Approximate values from a learned model (not simulated directly):

ML-r2SCAN+rVV10 gives the (310) surface of AlF3 (Pm-3m) a VBM depth below vacuum of 10.04 eV. ML-r2SCAN meta-GGA gives the (11-1) surface of Rb3AlO3 (C2/m) a VBM depth below vacuum of 2.70 eV. ML-r2SCAN+rVV10 gives the (120) surface of Li3PO4 (Pmn21) a VBM depth below vacuum of 6.21 eV. ML-r2SCAN meta-GGA gives Li$_{2}$BeB$_{2}$O$_{5}$ (1 0 0) (P2$_{1}$) a VBM depth below vacuum of 6.49 eV. ML-r2SCAN+rVV10 gives AgGeSbSe$_{3}$ (0 0 1) (P2$_{1}$/c) a VBM depth below vacuum of 5.23 eV. ML-r2SCAN+rVV10 gives RhPBr$_{2}$ (01$\bar{1}$3) (P3m1) a VBM depth below vacuum of 5.89 eV. ML-r2SCAN meta-GGA gives BaIn$_{2}$Br$_{8}$ (1 0 0) (C2/m) a VBM depth below vacuum of 7.53 eV. ML-r2SCAN meta-GGA predicts that NaHf$_{2}$Cu$_{3}$S$_{6}$ (1 1 $\bar{2}$) (C2/c) has a VBM depth below vacuum of 5.12 eV. ML-r2SCAN meta-GGA predicts that Mg$_{2}$HgS$_{3}$ (0 1 0) (Fdd2) has a VBM depth below vacuum of 6.51 eV. ML-r2SCAN+U predicts that Ba$_{3}$ZrV$_{2}$O$_{9}$ (1 0 0) (C2) has a VBM depth below vacuum of 3.52 eV. ML-r2SCAN+rVV10 gives the (312) surface of CaGa2Se4 (I422) a VBM depth below vacuum of 6.02 eV. ML-r2SCAN+rVV10 gives the (11-20) surface of W2TeSe3 (R3m) a VBM depth below vacuum of 4.94 eV.